Importantly, the ML-estimated longitudinal speed of sound of the Ce-La-Ni compound Ce$_{6.75}$La$_{0.25}$Ni$_3$ is 3.0 km/s.